Values estimated by a neural network for materials that may not exist:

We ran ML-r2SCAN+U+rVV10 on Sr6Sn3Br14 (P3) and found that its effective mass (holes) is 2.03 m_e.

We ran ML-r2SCAN on CrSbS (P213) and found that its effective mass (holes) is 0.65 m_e.

We ran ML-r2SCAN on Li3Nb4O12 (P1) and found that its effective mass (holes) is 6.5 m_e.

When KInCr2O8 (P21/c) is calculated with ML-r2SCAN, the effective mass (holes) is 6.9 m_e.

When K2CoPdO4 (Amm2) is calculated with ML-r2SCAN+U, the effective mass (holes) is 6.1 m_e.

When NaTiF5 (C2/c) is calculated with ML-r2SCAN, the effective mass (holes) is 10.0 m_e.

When SrThP2 (R-3m) is calculated with ML-r2SCAN+rVV10, the effective mass (holes) is 0.64 m_e.

We ran ML-r2SCAN on NaZn4(PO4)3 (Pccn) and found that its effective mass (holes) is 5.2 m_e.

When Sr3CoAsO6 (C2/c) is calculated with ML-r2SCAN+U, the effective mass (holes) is 7.7 m_e.

When La2CrNiO7 (Imma) is calculated with ML-r2SCAN+U, the effective mass (holes) is 1.69 m_e.

We ran ML-r2SCAN+U on La6Sm5V5Ni4O30 (P21) and found that its effective mass (holes) is 10.8 m_e.

When Rb2TlGaO4 (I-4) is calculated with ML-r2SCAN, the effective mass (holes) is 4.1 m_e.